Estimates, from a fitted model

Columns: ML-estimated E_g [eV]; ML-estimated highest zone-centre phonon frequency [cm⁻¹]; ML-estimated static dielectric constant; ML-estimated bulk modulus K [GPa]
Mn0.6Fe0.4O = 2.71 430 19 141
Ba1 Br2 H2 O1 = 5.91 2020 8 24.1
Sn0.88Mn0.12O2 = 3.45 793 14 213
Pt2Bi2PbO9 = 1.36 676 23 144
YSbS4 = 1.88 400 16 46.6
Al0.36Ga0.64N [P63mc] = 4.18 759 9 202
Ge1 In2 Sb4 Zn1 = 0.33 223 17 52
La1 S6 Y3 = 2.36 347 17 75
Lu0.25Bi0.75CoO3 = 1.26 684 31 132
Sc2 Se3 = 1.52 284 20 56
CuFe0.01Al0.99Br4 [P-42c] = 4.13 380 5.0 16.1
Ni0.94Mo0.06WO4 = 2.83 909 14 175
Bi2 C2 N2 Zn1 = 1.37 1646 17 33.5
InBi2S4Cl0.97I0.03 = 1.55 306 44 40.7
K0.02Hf0.98S3 = 2.15 517 10 45.2
Cl4 Cs12 Hg3 I18 Mg2 = 3.21 235 6.5 11.4
Ga2 Hg2 I4 S3 = 2.42 416 11 19.0
Sn0.69Al0.31O2 = 4.26 825 12 219
Ag1 Cs1 Se3 Zr1 = 1.13 228 44 32.1
Cs6.99K0.01Au5O2 = 1.67 258 9 18.1
Ir0.14Se2Ru0.86 = 0.76 299 20 151
In0.2Ga0.8As0.92P0.08 [R3m] = 1.22 342 14 72
Ga2 S4 Sr1 [#227] = 3.87 411 9 42.0
Sb1.7Ga0.3O3 [#56] = 3.34 745 16 39.9